Rough figures, taken from calculations and perturbed at random

formula & symmetry & case & functional & remark & result \\
\hline
periclase (magnesium oxide) & - & Ga_Mg-H_i pair & approximate HSE06 & - & association energy for (Ga_Mg-H_i)⁰ formed from Ga_Mg⁺ + H_i⁻ (positive = bound) 0.57 eV \\
4H-silicon carbide & - & Ga_Si-C_i pair & approximate HSE06 & at or just beyond a band edge in HSE06 & trap level Et − Ev (3+/+) -0.67 eV \\
rutile germanium dioxide & - & diffusion of the S_O-V_O complex, q = 0 & approximate r2SCAN & - & barrier to long-range migration in three dimensions 3.48 eV \\
diamond cubic silicon & Fd-3m, cubic & S_Si-Sn_Si pair & approximate HSE06 & - & association energy for (S_Si-Sn_Si)²⁺ formed from S_Si²⁺ + Sn_Si⁰ (positive = bound) 0.59 eV \\
Ga2O3 & C2/m & Ge migration by the vacancy mechanism, β-phase, on Ga's site, paired with a vacancy of Ga, charge -2 & approximate HSE06 & - & Em along [0 1 0] 2.65 eV \\
sapphire (alumina) & - & Ge_Al-La_Al pair & approximate HSE06 & - & association energy for (Ge_Al-La_Al)³⁺ formed from Ge_Al⁺ + La_Al²⁺ (positive = bound) -0.07 eV \\
wurtzite gallium nitride & - & P_N-Sc_Ga pair & approximate HSE06 & P_N–Sc_Ga(+6) can rearrange into a lower defect; P_N–Sc_Ga(+6) may not be converged & association energy for (P_N-Sc_Ga)⁶⁺ formed from P_N⁺ + Sc_Ga⁰ + 5 h⁺ (positive = bound) 0.28 eV \\
TiO2 & P42/mnm & Be migration by the interstitial mechanism, rutile, charge +2 & approximate r2SCAN & - & Em along [0 0 1] 0.55 eV \\